Rough figures, taken from calculations and perturbed at random.

What does approximate hybrid DFT (HSE06) give for the association energy (neutral defects, positive = bound) of an As_Si-Mg_Si pair in 4H-SiC (P6₃mc, no. 186)? about 3.10 eV.
Within approximate hybrid DFT (HSE06), the association energy (neutral defects, positive = bound) for Sn on Ga's site next to Zn on Ga's site in wurtzite GaN (P63mc) comes to about 3.34 eV.
Here the association energy (neutral defects, positive = bound) for a Cl_O-V_Zn pair in wurtzite ZnO is given by approximate hybrid DFT (HSE06) as about 3.48 eV.
Result for a Fᵢ-Oᵢ pair in 4H-SiC, approximate hybrid DFT (HSE06) level, association energy (neutral defects, positive = bound): 1.94 eV.
The association energy (neutral defects, positive = bound) that approximate hybrid DFT (HSE06) assigns to a Be_Al-O_As pair in zinc-blende AlAs (F4̄3m, no. 216) is about 2.16 eV.
The approximate hybrid DFT (HSE06) functional places the association energy (neutral defects, positive = bound) for an O_F-V_F pair in CaF₂ (Fm3̄m, no. 225) at about 3.30 eV.
Within approximate hybrid DFT (HSE06), the association energy (neutral defects, positive = bound) for an As_N-V_N pair in hexagonal GaN comes to about 0.8 eV.
This section concerns a N_Si-Hᵢ pair in diamond cubic Si, whose association energy (neutral defects, positive = bound) in approximate hybrid DFT (HSE06) is 2.62 eV.
Density functional theory with approximate hybrid DFT (HSE06) puts the association energy (neutral defects, positive = bound) for F on O's site next to Ga on Mg's site in MgO (Fm-3m) at 3.0 eV.
This section concerns a Se_Si-Siᵢ pair in diamond cubic Si (Fd3̄m, no. 227) (remark: Se_Si–Si_i(0) has rearranged away from the named sites), whose association energy (neutral defects, positive = bound) in approximate hybrid DFT (HSE06) is 3.45 eV.
The entry for an Y_Ge-V_O pair in quartz-type GeO₂ (remark: Y_Ge can rearrange into a lower defect) records the approximate hybrid DFT (HSE06) association energy (neutral defects, positive = bound) as 2.43 eV.
